{"formula": "Sb4Ru2Pb6O21", "sg": "Imma", "xc": "ML-HSE", "estimated band gap Eg [eV]": 0.57}
{"formula": "CaMg2Sb2(0001) [P-3m1]/Ba3P4(110) [Fdd2] interface", "xc": "ML-r2SCAN+rVV10 with HSE06 band edges", "valence band lineup (CaMg2Sb2 measured from Ba3P4) [eV]": 0.46}
{"formula": "Ir(100) [Fm-3m] contact to Sr4As2O(001) [I4/mmm]", "xc": "ML-r2SCAN+rVV10 with HSE06 band edges", "remark": "this method failed a lab check", "n-type barrier height [eV]": 0.28}
{"formula": "Ru deposited on CdS(10-10)", "xc": "ML-r²SCAN", "specific interface energy γi [J/m^2]": 1.47}
{"formula": "PdCoO2 deposited on AlN(000-1)", "xc": "ML-r²SCAN", "specific interface energy γi [J/m^2]": -3.69}
{"formula": "Au5Ni6Ti9Hf3La9", "sg": "No. 119", "xc": "ML-r²SCAN", "enthalpy of formation [eV atom⁻¹]": -0.35}
{"formula": "ScZn2Ga", "sg": "Pnma", "xc": "ML-r²SCAN", "resistivity ρ at 300 K [μΩ·cm]": 38.0}
{"formula": "Ag2InBa2SbSe6(100) surface", "sg": "No. 15", "xc": "ML-r2SCAN+rVV10", "surface energy [J/m^2]": 0.48}